| crystal | space group | case | functional | surface formation energy [J/m²] |
|---|---|---|---|---|
| Ho₃Ga₂C(321) slab | P4₁32 | - | ML-r²SCAN | 1.29 |
| Nb₃As(100) slab | Pm3̄n | - | ML-r²SCAN | 2.16 |
| CrBO3 | R-3c | (11-23) surface | ML-r²SCAN+U | 1.49 |
| MgHfZr₄N₆(101̄1) slab | R3̄m | - | ML-r²SCAN | 2.16 |
| TlBiSbTeO₆(101̄) slab | P1̄ | - | ML-r²SCAN | 0.22 |
| Mg₂Ru₇O₁₈(001) slab | P1̄ | - | ML-r²SCAN | 0.96 |
| Ag₁₆Al₁₅AsTe₈Se₂₄(112) slab | P1 | - | ML-r²SCAN | 0.37 |
| Pb₄GeTeP₄(0001) slab | R3m | - | ML-r²SCAN+rVV10 | 0.31 |
| Mg₃Zn₈Ga(112̄3) slab | R3m | - | ML-r²SCAN | 0.75 |
| C₁₉H₁₈N₂O(110) slab | Cc | - | ML-r²SCAN+rVV10 | 0.11 |
| VMo3 | P4/mmm | (113) surface | ML-r²SCAN | 3.33 |
| LaNbO₃(221) slab | Pm3̄m | - | ML-r²SCAN+rVV10 | 1.45 |
| BaAl₂Se₄(011) slab | Cccm | - | ML-r²SCAN | 0.30 |
| Ta₂AlB₂(110) slab | P4/mbm | - | ML-r²SCAN | 2.83 |
| ScMnMoWC2 | P1 | (100) surface | ML-r²SCAN+rVV10 | 2.63 |
| Nb₁₂AlZn₂Sn(0001) slab | R3̄m | - | ML-r²SCAN | 2.08 |